Calculated results with some random noise added

{"formula": "alpha-Al₂O₃", "sg": "R-3c", "case": "N_O–Zr_Al center", "xc": "approximate HSE", "transition level above valence band (+1/0) [eV]": 2.25}
{"formula": "monoclinic HfO₂", "case": "La_Hf–Cuᵢ center", "xc": "approximate HSE", "transition level below conduction band (+1/0) [eV]": 3.16}